Wherever a method is named below, the value is a machine-learned estimate of what it would give, not a calculation or measurement. Some random noise has been added.

The ML-r2SCAN+rVV10 result for the relaxed separation work of NiAl (110) deposited over B at an areal density of 6.6 nm^-2 on TiO2-terminated SrTiO3 (001) (remark: this method failed a lab check: a work of adhesion's change between two substrates) is 2.2 J/m2.
Going by ML-HSE, the E$_{bind}$ for neutral pair from neutral constituents (> 0 is attractive) for the B–Cl complex (B$_\text{i}$–Cl$_\text{i}$) in Ge should be about 1.26 eV.
When a B-site vacancy next to Hf at an interstitial site in h-BN (P6_3/mmc) is treated with ML-HSE, the pair binding energy for neutral defects (isolated defects minus complex) is 10.3 eV.
With exchange and correlation described by ML-r²SCAN, the segregation energy (best interface site versus semiconductor bulk, negative values favour pile-up) for an interface between YAu (relaxed from COD 1510318) and Si (110) containing S substituting for Si (remark: an idealized interface) is about -3.3 eV.
